Estimates from a network trained on simulations:

According to ML-PBEsol, the (120) surface of ErRh3Be2 (Imma) has a surface energy per unit area of 2.17 J/m².

At the ML-r2SCAN level, the (100) surface of Lu6Co5AlO18 (Cm) shows a surface energy per unit area of 1.60 J/m².

According to ML-r2SCAN+rVV10, the (011) surface of Y8Te8Br7F (Pmmn) has a surface energy per unit area of 0.38 J/m².

According to ML-r2SCAN+rVV10, the (111) surface of Co2WAl (Fm-3m) has a surface energy per unit area of 3.01 J/m².

According to ML-r2SCAN+rVV10, the (102) surface of Cu2CdGeTe4 (I-4) has a surface energy per unit area of 0.49 J/m².

According to ML-r2SCAN, the (11-22) surface of Ti6N5 (P63/mcm) has a surface energy per unit area of 2.23 J/m².

At the ML-RPBE level, the (001) surface of YNiAl6 (P4/mmm) shows a surface energy per unit area of 1.13 J/m².

According to ML-r2SCAN+rVV10, the (010) surface of MgCd2BeS4 (Pc) has a surface energy per unit area of 0.60 J/m².